| formula | theory | remark | electron barrier [eV] |
|---|---|---|---|
| Ge covered by a-B0.6Mg0.4O0.79N0.34 | ML-r²SCAN with hybrid band edges | a learned potential made the glass; this method failed a lab check | 3.58 |
| Si covered by a-Hf0.6Mg0.4O0.97N0.42 | ML-r²SCAN with hybrid band edges | a learned potential made the glass; this method failed a lab check | 1.21 |
| GaN covered by a-Al0.7Si0.3N1.1 | ML-r²SCAN with hybrid band edges | a learned potential made the glass; this method failed a lab check | 1.40 |
| 1L WSe2 covered by a-Hf0.8Be0.2O1.8 | ML-r²SCAN with hybrid band edges | a learned potential made the glass; this method failed a lab check | 1.70 |
| amorphous Hf0.5Sc0.5O1.07N0.46 on Ga2AsP | ML-r²SCAN with hybrid band edges | a learned potential made the glass; this method failed a lab check | 1.06 |
| GaN covered by a-Al0.6Ti0.4O1.03N0.44 | ML-r²SCAN with hybrid band edges | a learned potential made the glass; this method failed a lab check | 0.89 |
| amorphous Al2Ba2O5 on Si | ML-r²SCAN with hybrid band edges | a learned potential made the glass; this method failed a lab check | 1.58 |
| GaN covered by a-Ho0.7Hf0.3O1.65 | ML-r²SCAN with hybrid band edges | a learned potential made the glass; this method failed a lab check; 4f levels left out | 1.54 |
| 1L MoS2 covered by a-Ta0.7La0.3O1.89N0.21 | ML-r²SCAN with hybrid band edges | a learned potential made the glass; this method failed a lab check | 1.82 |
| amorphous La2Si2O7 on Ga2AsP | ML-r²SCAN with hybrid band edges | a learned potential made the glass; this method failed a lab check | 2.41 |
| GaN covered by a-Hf0.7P0.3O2 | ML-r²SCAN with hybrid band edges | a learned potential made the glass; this method failed a lab check | 2.75 |
| 4H-SiC covered by a-Ba0.8Be0.2O | ML-r²SCAN with hybrid band edges | a learned potential made the glass; this method failed a lab check | -0.29 |
| Si covered by a-Al2Zn2O5 | ML-r²SCAN with hybrid band edges | a learned potential made the glass; this method failed a lab check | 0.26 |
| 1L MoTe2 covered by a-Si0.8Sm0.2O1.9 | ML-r²SCAN with hybrid band edges | a learned potential made the glass; this method failed a lab check; 4f levels left out | 2.14 |
| 1L WSe2 covered by a-Zr0.6Y0.4O1.8 | ML-r²SCAN with hybrid band edges | a learned potential made the glass; this method failed a lab check | 1.89 |
| 4H-SiC covered by a-Er0.7Si0.3O1.65 | ML-r²SCAN with hybrid band edges | a learned potential made the glass; this method failed a lab check; 4f levels left out | 1.04 |
| amorphous Zn0.6Ho0.4O1.2 on InGaAs2 | ML-r²SCAN with hybrid band edges | a learned potential made the glass; this method failed a lab check; 4f levels left out | 1.27 |
| GaN covered by a-Hf0.8Pr0.2O1.63As0.18 | ML-r²SCAN with hybrid band edges | a learned potential made the glass; this method failed a lab check; 4f levels left out | 1.55 |
| GaN covered by a-Ga0.6Si0.4O1.46N0.16 | ML-r²SCAN with hybrid band edges | a learned potential made the glass; this method failed a lab check | 1.60 |
| GaN covered by a-Sr0.8Ba0.2O | ML-r²SCAN with hybrid band edges | a learned potential made the glass; this method failed a lab check | 0.88 |
| GaN covered by a-Nd0.6Al0.4O1.5 | ML-r²SCAN with hybrid band edges | a learned potential made the glass; this method failed a lab check; 4f levels left out | 1.82 |
| Ga2AsP covered by a-Lu0.5Sr0.5O0.91N0.23 | ML-r²SCAN with hybrid band edges | a learned potential made the glass; this method failed a lab check | 0.80 |
| GaN covered by a-Ti0.6Ga0.4O1.8 | ML-r²SCAN with hybrid band edges | a learned potential made the glass; this method failed a lab check | 1.04 |
| InAlAs2 covered by a-InTaO4 | ML-r²SCAN with hybrid band edges | a learned potential made the glass; this method failed a lab check | 0.32 |